Crystal; Symmetry; Functional; F_vib including zero-point energy at 200 K [meV atom⁻¹]
Al1 P1 Sc1 Ti2; Pm-3m, no. 221; ML-DFT-r2SCAN; 30
La1 O4 P1; I41/amd, no. 141; ML-DFT-r2SCAN; 75
Al2 Pb1 S4; Cccm, no. 66; ML-DFT-r2SCAN; 22
Tl3PO4; P63; ML-DFT-r2SCAN; 29
Ca4 F6 O2; Cmmm, no. 65; ML-DFT-r2SCAN; 40
Ge13 Lu15 Si1 Ti4; Cmmm, no. 65; ML-DFT-r2SCAN; -1
C6 Mn1 N6 Na1 Tl2; P21/c, no. 14; ML-DFT-r2SCAN; 68
Al20In6Ga3Pd10; P4mm; ML-r2SCAN+rVV10; 13